Learned estimates of DFT results for real and hypothetical materials (not calculations).

Compound  Space group  System  Method  Remark  Transition level above valence band (0/-1) [eV]
tetragonal CuZn2AlSe4  I-42m  Se vacancy (V(Se))  ML-DD-RSH-CAM  further charges may be stable  2.52
La2TiS5  Pnma  Rh on Ti's site  ML-DD-RSH-CAM  further charges may be stable  0.81
monoclinic Al2Ge2O7  C2/c  F at the O position (F(O))  ML-r²SCAN with HSE06 band edges  further charges may be stable  4.07
WN2  Fd-3m  Ta on W's site  ML-r²SCAN with HSE06 band edges  further charges may be stable  0.30
hexagonal MgO  P6_3mc  F at the O position (F(O))  ML-HSE06  further charges may be stable  5.62
wurtz-stannite Cu2HgSiSe4  -  Ga at the Si position (Ga(Si))  ML-r²SCAN with HSE06 band edges  further charges may be stable  0.03
GaAlO3  R32  Cu on Ga's site  ML-r²SCAN with HSE06 band edges  further charges may be stable  3.19
orthorhombic ScSbO4  Cmmm  N at the O position (N(O))  ML-HSE06  further charges may be stable  2.25
Zn8CdHg5S12O2  P-1  Ni on Cd's site  ML-HSE06  further charges may be stable  1.69
monoclinic Zn3TeSe2  Cc  Fe at the Zn position (Fe(Zn))  ML-r²SCAN+rVV10 with HSE06 band edges  further charges may be stable  2.09
tetragonal Ca2GeSiN4  I-4  Y at the Ge position (Y(Ge))  ML-HSE06  further charges may be stable  0.85
trigonal AlSiSe3  P-31m  N at the Se position (N(Se))  ML-r²SCAN+rVV10 with HSE06 band edges  further charges may be stable  0.71
orthorhombic Hf2N2S  Immm  Lu at the Hf position (Lu(Hf))  ML-r²SCAN with HSE06 band edges  further charges may be stable  0.05
monoclinic BeZn2Si3As6  C2  C at the As position (C(As))  ML-r²SCAN with HSE06 band edges  further charges may be stable  0.03
orthorhombic RaB2Se4  Cccm  B self-interstitial (B(i))  ML-r²SCAN+rVV10 with HSE06 band edges  further charges may be stable  2.09
orthorhombic In4As3P  Pmm2  C at the P position (C(P))  ML-HSE06  further charges may be stable  0.02